Estimates for ideal, clean interfaces

[estimated r2SCAN+rVV10] CsCl-type SmRh(110) covered by tetragonal Mo5Si3(110): W_sep = 3.4 J m⁻²
[estimated r2SCAN+rVV10] 6H SiC(10-10) covered by hexagonal Mg(10-10) (remark: this method failed a lab check: work of separation): W_sep = 2.92 J m⁻²
[estimated r2SCAN+rVV10] C15 LuIr2(100) covered by tetragonal Ta2Se(001): W_sep = 1.64 J m⁻²
[estimated r2SCAN+rVV10] fluorite-type PrH2(110) covered by cubic ThN(100): W_sep = 1.3 J m⁻²
[estimated r2SCAN+rVV10] tetragonal BaWO4(001) covered by orthorhombic SrSnO3(101): W_sep = 0.94 J m⁻²
[estimated r2SCAN+rVV10] rhombohedral B13C2(01-12) covered by B2 TbMg(110): W_sep = 3.64 J m⁻²
[estimated r2SCAN+rVV10] Fd-3m LaRu2(100) on Pnnm FeP2(101) (remark: this method failed a lab check: work of separation): W_sep = 3.82 J m⁻²
[estimated r2SCAN+rVV10] Cu3Au(111) on Y-ended YB2(0001) (aluminium diboride type) (remark: this method has passed no lab check, and failed one on pairs that react): W_sep = 2.93 J m⁻²
[estimated r2SCAN+rVV10] P41212 Ti5Si4(001) on P-3m1 Ta2C(10-10): W_sep = 4.74 J m⁻²
[estimated r2SCAN+rVV10] Tl(0001) on Sb2O3(100) (valentinite type) (remark: this method failed a lab check: a work of adhesion's change between two substrates): W_sep = 0.22 J m⁻²
[estimated r2SCAN+rVV10] P63/mmc VP(10-10) on P63/mmc AuSn(10-11): W_sep = 1.45 J m⁻²
[estimated r2SCAN+rVV10] bcc Mo(110) covered by orthorhombic ScGe2(021): W_sep = 3.49 J m⁻²
[estimated r2SCAN+rVV10] cubic SrTiO3(100) covered by tetragonal Cr5B3(001) (remark: this method failed a lab check: work of separation): W_sep = 4.04 J m⁻²
[estimated r2SCAN+rVV10] 1T-PtTe2(0001) covered by cubic SrMg(110): W_sep = 1.34 J m⁻²
[estimated r2SCAN+rVV10] rhombohedral Ni3S2(21-31) covered by anti-ThCr2Si2-type Gd2BiO2(101): W_sep = 1.32 J m⁻²
[estimated r2SCAN+rVV10] B2 TiTc(110) covered by hexagonal BaAg5(11-21): W_sep = 2.24 J m⁻²
[estimated r2SCAN+rVV10] tetragonal Sr2ZnN2(110) covered by 4H SiC(0001)B: W_sep = 1.87 J m⁻²
[estimated r2SCAN+rVV10] cubic MgAg(111) covered by tetragonal Sn(110): W_sep = 1.71 J m⁻²
[estimated r2SCAN+rVV10] hexagonal LiPd(10-10) covered by orthorhombic HfTe5(010): W_sep = 1.38 J m⁻²
[estimated r2SCAN+rVV10] Pm-3n V3Sb(100) on R-3m Bi2Se3(0001) (remark: this method failed a lab check: work of separation): W_sep = 2.12 J m⁻²
[estimated r2SCAN+rVV10] hexagonal Cr2AlC(10-10) covered by tetragonal Sn(110): W_sep = 1.79 J m⁻²
[estimated r2SCAN+rVV10] cubic BaSnO3(100) covered by L21 Co2MnSn(100) (remark: this method failed a lab check: work of separation): W_sep = 3.09 J m⁻²
[estimated r2SCAN+rVV10] cubic TiRu(110) covered by hexagonal Nb2GaC(10-10): W_sep = 2.77 J m⁻²
[estimated r2SCAN+rVV10] trirutile ZnSb2O6(101) covered by orthorhombic Ca2SnO4(010): W_sep = 1.26 J m⁻²
[estimated r2SCAN+rVV10] monoclinic AlGa3N4(010) [wurtzite (11-20)] covered by α-Th(100) (remark: this method failed a lab check: work of separation): W_sep = 2.46 J m⁻²
[estimated r2SCAN+rVV10] Ba(110) on ZrO2(101) (tetragonal zirconia structure) (remark: this method failed a lab check: a work of adhesion's change between two substrates): W_sep = 0.96 J m⁻²
[estimated r2SCAN+rVV10] hexagonal Co(0001) covered by L12 Ni3Si(110): W_sep = 4.15 J m⁻²
[estimated r2SCAN+rVV10] cubic PtSn2(111) covered by tetragonal CrO2(101): W_sep = 1.22 J m⁻²
[estimated r2SCAN+rVV10] cubic TiIr3(110) covered by hexagonal ZrB2(10-11): W_sep = 4.78 J m⁻²
[estimated r2SCAN+rVV10] Cu(001) on Ti2N(110) (anti-rutile type) (remark: this method has passed no lab check, and failed one on pairs that react): W_sep = 3.28 J m⁻²
[estimated r2SCAN+rVV10] cubic TmMg(100) covered by orthorhombic Pd7Se4(100): W_sep = 4.01 J m⁻²
[estimated r2SCAN+rVV10] Ba(110) on PtCoO2(11−20) (delafossite type) (remark: this method has passed no lab check, and failed one on pairs that react): W_sep = 2.52 J m⁻²